| crystal | theory | barrier height ΦBn [eV] |
|---|---|---|
| wolframite-structured ZnWO₄(010) with a RuAl(110) overlayer | ML-r2SCAN+rVV10 with HSE06 band edges | 0.50 |
| scheelite-structured LiYF₄(112) with a Cu(111) overlayer | ML-r2SCAN+rVV10 with HSE06 band edges | 4.26 |
| CuAu(101) on LiTaO3(11−20) (lithium niobate structure) | ML-r2SCAN+rVV10 with HSE06 band edges | 1.50 |
| Pt(111) on LiGaO2(010) (β-NaFeO2 structure) | ML-r2SCAN+rVV10 with HSE06 band edges | 2.18 |